Estimated by a model fitted to DFT

According to surrogate r2SCAN+rVV10, a film of rhombohedral KHoS2 (10-14) on cubic HgF2 (110) has an ideal work of separation of 1.42 J m-2. At the surrogate r2SCAN+rVV10 level, a film of pyrochlore Lu2Sn2O7 (110) on rhombohedral CdCN2 (01-12) shows an ideal work of separation of 1.03 J m-2.